Surrogate-model predictions

ML-estimated HSE06 hybrid DFT gives an interstitial Cl atom complexed with a Sc dopant on an Al site in 2H-aluminium nitride a binding energy (positive if they attract) (Fermi level at the conduction band's bottom) of 0.69 eV.
ML-predicted HSE06 hybrid DFT gives an interstitial Mn atom complexed with an interstitial Be atom in alpha-aluminium oxide [R-3c, no. 167] a binding energy (positive if they attract) (between neutral defects) of 1.01 eV.
ML-estimated HSE06 hybrid DFT predicts that an interstitial Fe atom complexed with a W dopant on a Sr site in antiferrodistortive strontium titanium oxide has a binding energy (positive if they attract) (W_Sr(0) + Fe_i(0) → W_Sr–Fe_i(0)) of 0.92 eV.
estimated HSE06 hybrid DFT predicts that an interstitial F atom complexed with an O dopant on a C site in beta-carborundum has a binding energy (positive if they attract) (between neutral defects) of 4.65 eV.
ML-predicted HSE06 hybrid DFT gives an interstitial Be atom complexed with a F dopant on a N site in wurtzite gallium(III) nitride [P6<sub>3</sub>mc, no. 186] a binding energy (positive if they attract) (Fermi level at the valence band's top) of -1.8 eV.
ML-predicted HSE06 hybrid DFT predicts that a Sc dopant on a Ca site complexed with a Nb dopant on a Ca site in alpha-calcium difluoride has a binding energy (positive if they attract) (Nb_Ca(-1) + Sc_Ca(0) → Nb_Ca–Sc_Ca(-1)) of 0.84 eV.
ML-estimated HSE06 hybrid DFT predicts that Ag on Si's site next to a vacancy of Si in Si2N2O [Cmc21] has a binding energy (positive if they attract) (Ag_Si(-2) + v_Si(-2) → Ag_Si–v_Si(-4)) of -0.49 eV.
ML-estimated HSE06 hybrid DFT gives a N dopant on an O site complexed with a Br dopant on an O site in β-gallia [C2/m, no. 12] a binding energy (positive if they attract) (between neutral defects) of 2.31 eV.
surrogate HSE06 hybrid DFT gives a Na dopant on a Zn site complexed with a Ge dopant on a Zn site in indium gallium zinc oxide (InGaZnO<sub>4</sub>) [P2/m, no. 10] (ordered alloy) a binding energy (positive if they attract) (between neutral defects) of 3.39 eV.
estimated HSE06 hybrid DFT predicts that Be on Zr's site next to interstitial Mn in monoclinic ZrO2 [P21/c] has a binding energy (positive if they attract) (Be_Zr(-2) + Mn_i(0) → Be_Zr–Mn_i(-2)) of 1.04 eV.
ML-predicted HSE06 hybrid DFT predicts that an interstitial Fe atom complexed with an interstitial C atom in diamond cubic elemental silicon [Fd-3m, no. 227] has a binding energy (positive if they attract) (C_i(0) + Fe_i(+1) → C_i–Fe_i(+1)) of 1.09 eV.
ML-predicted HSE06 hybrid DFT gives a C dopant on an In site complexed with an As dopant on an In site in cubic indium(III) phosphide [F-43m, no. 216] a binding energy (positive if they attract) (Fermi level at the conduction band's bottom) of 0.6 eV.
estimated HSE06 hybrid DFT predicts that a Hf dopant on a Mo site complexed with a Ca dopant on a Mo site in 2H-molybdenum(IV) sulfide [P6<sub>3</sub>/mmc, no. 194] has a binding energy (positive if they attract) (between neutral defects) of 0.86 eV.
surrogate HSE06 hybrid DFT gives an interstitial Mn atom complexed with a Zn dopant on a Ga site in zinc-blende gallium(III) arsenide a binding energy (positive if they attract) (Zn_Ga(-1) + Mn_i(+1) → Zn_Ga–Mn_i(0)) of 0.56 eV.
ML-HSE06 hybrid DFT predicts that Be on In's site next to Mg on In's site in bixbyite In2O3 [Ia-3] has a binding energy (positive if they attract) (Be_In(+1) + Mg_In(0) → Be_In–Mg_In(+1)) of 0.92 eV.
surrogate HSE06 hybrid DFT gives an interstitial H atom complexed with a Ga dopant on a Si site in alpha-quartz silicon dioxide [P3<sub>2</sub>21, no. 154] a binding energy (positive if they attract) (Ga_Si(0) + H_i(+1) → Ga_Si–H_i(+1)) of 0.66 eV.
ML-estimated HSE06 hybrid DFT gives an interstitial N atom complexed with a Ta dopant on a Hf site in hafnium dioxide (HfO<sub>2</sub>) [Pca2<sub>1</sub>, no. 29] a binding energy (positive if they attract) (between neutral defects) of 2.54 eV.
ML-predicted HSE06 hybrid DFT predicts that an interstitial Na atom complexed with a Sn dopant on a Si site in β-trisilicon tetranitride [P6<sub>3</sub>/m, no. 176] has a binding energy (positive if they attract) (between neutral defects) of 1.06 eV.
estimated HSE06 hybrid DFT predicts that a vacancy on the O sublattice complexed with a Ni dopant on an Y site in cubic yttrium(III) oxide has a binding energy (positive if they attract) (Ni_Y(0) + v_O(+2) → Ni_Y–v_O(+2)) of 0.94 eV.
estimated HSE06 hybrid DFT predicts that Sr on W's site next to interstitial C in 2H-WSe2 [P63/mmc] has a binding energy (positive if they attract) (between neutral defects) of 2.76 eV.
surrogate HSE06 hybrid DFT predicts that a Ti dopant on a Mg site complexed with an Al dopant on a Mg site in rock-salt magnesia has a binding energy (positive if they attract) (Fermi level at mid-gap) of -0.38 eV.
estimated HSE06 hybrid DFT predicts that a substitutional K dopant complexed with a substitutional Ge dopant in carbon (C) [Fd-3m, no. 227] has a binding energy (positive if they attract) (Ge_C(0) + K_C(-2) → Ge_C–K_C(-2)) of 0.5 eV.
ML-HSE06 hybrid DFT predicts that a La dopant on a Ti site complexed with a Hf dopant on a Ti site in anatase titania [I4<sub>1</sub>/amd, no. 141] has a binding energy (positive if they attract) (Hf_Ti(0) + La_Ti(+1) → Hf_Ti–La_Ti(+1)) of -0.02 eV.
ML-predicted HSE06 hybrid DFT predicts that B on W's site next to Mn on W's site in 2H-WS2 [P63/mmc] has a binding energy (positive if they attract) (between neutral defects) of 0.82 eV.
ML-predicted HSE06 hybrid DFT predicts that a Te dopant on an O site complexed with a P dopant on a La site in hexagonal lanthanum(III) oxide has a binding energy (positive if they attract) (P_La(-3) + Te_O(0) → P_La–Te_O(-3)) of 1.56 eV.
ML-estimated HSE06 hybrid DFT predicts that a C dopant on a Ge site complexed with an As dopant on a Ge site in alpha-quartz germanium oxide has a binding energy (positive if they attract) (between neutral defects) of 0.78 eV.
ML-estimated HSE06 hybrid DFT predicts that a Ta dopant on a Ga site complexed with a Nb dopant on an In site in CuAu-type In<sub>0.5</sub>Ga<sub>0.5</sub>As (ordered alloy) has a binding energy (positive if they attract) (between neutral defects) of 0.25 eV.
ML-HSE06 hybrid DFT predicts that Nb on Zn's site next to Nb on Zn's site in zinc-blende ZnS [F-43m] has a binding energy (positive if they attract) (Nb_Zn(0) + Nb_Zn(0) → Nb_Zn–Nb_Zn(0)) of 0.64 eV.
ML-estimated HSE06 hybrid DFT predicts that an Y dopant on a Zr site complexed with a Re dopant on a Hf site in ordered Hf<sub>0.5</sub>Zr<sub>0.5</sub>O<sub>2</sub> [Pc, no. 7] (ordered alloy) has a binding energy (positive if they attract) (Re_Hf(-5) + Y_Zr(-1) → Re_Hf–Y_Zr(-6)) of -0.42 eV.
ML-predicted HSE06 hybrid DFT predicts that In on Zn's site next to Sc on Zn's site in wurtzite ZnO [P63mc] has a binding energy (positive if they attract) (Fermi level at mid-gap) of -0.45 eV.
estimated HSE06 hybrid DFT predicts that an interstitial F atom complexed with a Fe dopant on a Sc site in cubic scandium(III) oxide [Ia-3, no. 206] has a binding energy (positive if they attract) (Fe_Sc(-1) + F_i(-1) → Fe_Sc–F_i(-2)) of -0.02 eV.
ML-HSE06 hybrid DFT predicts that a substitutional Re dopant complexed with a substitutional As dopant in diamond-cubic germanium has a binding energy (positive if they attract) (As_Ge(+1) + Re_Ge(0) + e⁻ → As_Ge–Re_Ge(0)) of 0.55 eV.